Learned estimates of DFT results (not simulated directly):

With ML-r²SCAN+D4, we obtain for a (110)-oriented WMnFeGa surface (#216) an E_surf of 2.62 J/m².
With ML-r²SCAN+rVV10, we obtain for a neutral Bi vacancy in La3Fe3Bi4 (I-43d) (Bi-rich) an E_f of 2.64 eV.